Values estimated by a neural network for real and hypothetical materials (not calculations).

Cs<sub>2</sub>NiCoF<sub>6</sub> (P2<sub>1</sub>/c, monoclinic) by ML-r²SCAN+U → ΔH<sub>f</sub> -2.66 eV per atom
β-(In<sub>x</sub>Ga<sub>1−x</sub>)<sub>2</sub>O<sub>3</sub> (x = 0.25)/β-AlGaO<sub>3</sub>, pseudomorphic on β-Al<sub>0.5</sub>Ga<sub>1.5</sub>O<sub>3</sub>(010) by an ML model of a dielectric-dependent hybrid+SOC (remark: this method failed a lab check) → valence band step from the second layer to the first layer 0.09 eV
Ca<sub>2</sub>SiS<sub>4</sub> (P2<sub>1</sub>/c, monoclinic) by ML-r²SCAN and r²SCAN+rVV10 → low-frequency dielectric constant 12.5
Ca4Cd5O8(OH)Br (P-3m1) by ML-HSE06+D3 → predicted VBM–CBM gap 2.52 eV
amorphous Si59Al41 oxynitride with 27% N by an ML model of a learned potential → volumetric mass density 2.70 g/cm^3
In<sub>x</sub>Al<sub>1−x</sub>As (x = 0.75)/In<sub>0.1875</sub>Al<sub>0.8125</sub>As<sub>0.3125</sub>Sb<sub>0.6875</sub>, pseudomorphic on InP(001) by ML-HSE06+SOC (remark: this method failed a lab check) → valence band step from the second layer to the first layer -0.42 eV
P6<sub>3</sub>/mmc C(0001)/F-43m GaAs(100), coincidence cell 2 by ML-r²SCAN+rVV10 (remark: this method failed a lab check) → interfacial work of separation 0.29 J m⁻²
ZrFeIr (Imma, orthorhombic) by ML-r²SCAN → Drude plasma frequency 3.22 eV
EuCoO3 (Pnma) by ML-PBEsol+U → optical permittivity ε<sub>opt</sub> 9.1
In<sub>x</sub>Ga<sub>1−x</sub>As (x = 0.4375)/Al<sub>x</sub>Ga<sub>1−x</sub>As (x = 0.5625), pseudomorphic on InP(110) by ML-HSE06+SOC (remark: this method failed a lab check) → conduction band step from the first layer to the second layer 0.60 eV
Y<sub>3</sub>CuNiGe<sub>3</sub> (Cmcm, orthorhombic) by ML-r²SCAN → Drude plasma frequency 2.67 eV
Y<sub>2</sub>Co<sub>2</sub>Se<sub>5</sub> (P-1, triclinic) by ML-r²SCAN+rVV10 → elastic shear modulus 26.6 GPa
VB on Si(111), with segregated Y by ML-r²SCAN with HSE06 band edges (remark: this method failed a lab check) → Schottky barrier height for electrons 0.35 eV
P4<sub>1</sub>2<sub>1</sub>2 TeO<sub>2</sub>(101)/Fd-3m HfW<sub>2</sub>(111) by ML-r²SCAN+rVV10 (remark: this method failed a lab check) → interfacial work of separation 4.85 J m⁻²
RhO5 (Cmcm) by ML-r²SCAN → predicted VBM–CBM gap 0.00 eV
Rb<sub>2</sub>CdCl<sub>4</sub> (I4/mmm, tetragonal), Tl<sub>Cd</sub>, growth conditions most conducive to defect formation by ML-r²SCAN+rVV10 with HSE06 band edges (remark: further charges may be stable) → E<sub>form</sub> (E<sub>F</sub> at midgap) 0.20 eV
Rb<sub>4</sub>Bi<sub>2</sub>Te<sub>6</sub>Se<sub>3</sub> (Pm, monoclinic), F<sub>Se</sub> by ML-r²SCAN+rVV10 with HSE06 band edges (remark: further charges may be stable) → (+1/0) donor level above the valence band 0.78 eV
amorphous Pr2O3 on Ga2AsSb by ML-r²SCAN with hybrid band edges (remark: a learned potential made the glass; this method failed a lab check; 4f levels left out) → CBO (barrier for electrons) 2.22 eV
Sb<sub>2</sub>Te<sub>2</sub>S(0001) surface (R-3m, rhombohedral) by ML-r²SCAN+rVV10 → E<sub>surf</sub> 0.15 J m⁻²
AlHfN (P2<sub>1</sub>/m, monoclinic), V<sub>N</sub><sup>0</sup>, N-rich growth conditions by ML-r²SCAN → E<sub>form</sub> 3.58 eV
Mg<sub>4</sub>AuHg (Pmc2<sub>1</sub>, orthorhombic) by ML-r²SCAN → elastic shear modulus 22.8 GPa
P-4m2 AlInAs<sub>2</sub>(100) [zincblende (110)] covered by Cmcm SrSn(001) by ML-r²SCAN+rVV10 with HSE06 band edges (remark: this method failed a lab check) → Schottky barrier height for electrons 0.61 eV
Ge<sub>4</sub>Se<sub>9</sub> (Pca2<sub>1</sub>, orthorhombic), H<sub>i</sub>, growth conditions most conducive to defect formation by ML-r²SCAN+rVV10 with HSE06 band edges (remark: further charges may be stable) → E<sub>form</sub> (E<sub>F</sub> at midgap) 1.46 eV
β-AlIn<sub>x</sub>Ga<sub>1−x</sub>O<sub>3</sub> (x = 0.25)/β-AlGaO<sub>3</sub>, pseudomorphic on β-Al<sub>0.75</sub>Ga<sub>1.25</sub>O<sub>3</sub>(−201) by an ML model of a dielectric-dependent hybrid+SOC (remark: this method failed a lab check) → conduction band step from the first layer to the second layer 0.25 eV
β-AlGaO<sub>3</sub>/β-(Al<sub>x</sub>In<sub>1−x</sub>)<sub>2</sub>O<sub>3</sub> (x = 0.75), pseudomorphic on β-Al<sub>0.75</sub>Ga<sub>1.25</sub>O<sub>3</sub>(010) by an ML model of a dielectric-dependent hybrid+SOC (remark: this method failed a lab check) → conduction band step from the first layer to the second layer -0.40 eV
Nb<sub>5</sub>BeSi<sub>2</sub>(101) surface (I4/mcm, tetragonal) by ML-r²SCAN → E<sub>vac</sub> − E<sub>F</sub> 3.93 eV
Fe<sub>8</sub>Co(3-1-21) surface (R-3, rhombohedral) by ML-r²SCAN → E<sub>vac</sub> − E<sub>F</sub> 3.98 eV
CrClS (P-3m1, trigonal) by ML-r²SCAN+D4 → mean κ<sub>lat</sub> at 300 K with no phonon–isotope scattering (r2SCAN phonon BTE) 22.9 W m-1 K-1
amorphous SiO2/HfO2 with an oxide layer of 50% Cs and 50% Te by ML-r²SCAN (remark: a learned potential made the glass; this method failed a lab check; the HfO2 is largely crystalline) → V<sub>t</sub> shift -1.497 V
ZrInCuPt (Cm) by ML-r²SCAN → electron-phonon resistivity at 300 K 40.5 micro-ohm cm
Sr<sub>2</sub>WTeO<sub>8</sub> (P2, monoclinic), V<sub>O</sub><sup>0</sup>, O-rich growth conditions by ML-r²SCAN → E<sub>form</sub> 1.87 eV
Hf<sub>4</sub>GaIn (I422, tetragonal) by ML-r²SCAN → electron-phonon resistivity at 300 K 44.6 micro-ohm cm